ML estimates for materials that may not exist (not calculations):

amorphous S47Ga46Ge7
functional: ML-r²SCAN+rVV10
remark: a learned potential made the glass
per-atom formation energy: -0.55 eV atom⁻¹

P4bm Ba2TiSi2O8(100) on P3221 SiO2(10-10)
functional: ML-r²SCAN+rVV10 with HSE06 band edges
VBO (film relative to the substrate): 1.04 eV

VS3O9 (Cc)
functional: ML-r²SCAN+U
estimated energy band gap: 1.37 eV

1L PtSe2 on an Os (0001) electrode
functional: ML-r²SCAN+rVV10
unrelaxed work of separation W_sep: 1.75 J/m2

Zr3InC (Cmcm)
functional: ML-r2SCAN
plasma frequency ω_p: 3.59 eV

LaLiOTe (P4/nmm)
functional: ML-r2SCAN
average electron effective mass: 0.92 m_e

amorphous Si83Sr9Ti8 oxynitride with 7% N
functional: an ML model of a learned potential
density ρ: 2.53 g cm⁻³

InBi3S6 (R-3)
functional: ML-r2SCAN
remark: without LO-TO splitting
highest phonon wavenumber at q = 0 (without LO–TO splitting): 310 cm^-1